Sb<sub>2</sub>Se<sub>3</sub>(100)/cubic HfO<sub>2</sub>(110) by ML-r2SCAN+rVV10 (remark: this method failed a lab check) => work of separation 0.55 J/m²
CaNb<sub>2</sub>O<sub>6</sub>(010)/BP(100) by ML-r2SCAN+rVV10 (remark: this method failed a lab check) => work of separation 1.72 J/m²
ScPt<sub>3</sub>(100)/Ag<sub>2</sub>O<sub>3</sub>(010) by ML-r2SCAN+rVV10 (remark: this method failed a lab check) => work of separation 5.64 J/m²
Pd<sub>4</sub>Se(100)/Hf(0001) by ML-r2SCAN+rVV10 (remark: this method failed a lab check) => work of separation 5.13 J/m²